Machine-learning estimates, not calculations

According to estimated r2SCAN+rVV10, TaSi2 (0001) [P6_422] on a Ni2B (110) [I4/mcm] substrate has a work of separation per unit area of 5.04 J m⁻². At the estimated r2SCAN+rVV10 level, Sc (0001) on GeO2 (100) (rutile structure) (remark: this method failed a lab check: a work of adhesion's change between two substrates) shows an interface separation energy of 6.32 J m⁻². According to estimated r2SCAN+rVV10, HfO2 (100) [P4_2/nmc] on a MgPdF6 (01-12) [R-3] substrate has a work of separation per unit area of 0.9 J m⁻². According to estimated r2SCAN+rVV10, ZrTe3 (001) [P2_1/m] on a CaNb2O4 (100) [Pbcm] substrate (remark: this method failed a lab check: work of separation) has a work of separation per unit area of 1.16 J m⁻². At the estimated r2SCAN+rVV10 level, V3S (110) [I-42m] on a BaS (100) [Fm-3m] substrate (remark: this method failed a lab check: work of separation) shows a work of separation per unit area of 0.98 J m⁻². According to estimated r2SCAN+rVV10, TaP (103) [I4_1md] on a PdGa (110) [P2_13] substrate has a work of separation per unit area of 2.27 J m⁻². At the estimated r2SCAN+rVV10 level, TlI (001) [Cmcm] on a Ca3AsN (100) [Pnma] substrate shows a work of separation per unit area of 1.03 J m⁻². At the estimated r2SCAN+rVV10 level, W (110) on TiB (210) (FeB structure) (remark: this method has passed no lab check, and failed one on pairs that react) shows an interface separation energy of 5.01 J m⁻². According to estimated r2SCAN+rVV10, Na3As (0001) [P6_3/mmc] on a SrGa2Te4 (110) [Cccm] substrate has a work of separation per unit area of 0.63 J m⁻². According to estimated r2SCAN+rVV10, RbO (011) [Immm] on an YOF (0001) [R-3m] substrate has a work of separation per unit area of 0.24 J m⁻². According to estimated r2SCAN+rVV10, Ta5N6 (0001) [P6_3/mcm] on a Pt2B (0001) [P6_3/mmc] substrate has a work of separation per unit area of 3.65 J m⁻². At the estimated r2SCAN+rVV10 level, Ni3Si (110) [Pm-3m] on an AgLaOS (102) [P4/nmm] substrate (remark: this method failed a lab check: work of separation) shows a work of separation per unit area of 2 J m⁻².